Estimates, from a fitted model

# ML-estimated volume per atom [Å³]
C9H4ClN3S2 | 12.78
Ba5Mg18Ge13 | 24.0
Co3Se2P2O14 | 12.32
PbMgF4 | 13.85
In13Fe2Te2H6S | 20.0
NaFeSn3Se3O14 | 14.08
CaAg2C2O6 | 12.37
PrBr2.9Cl0.1 | 29.8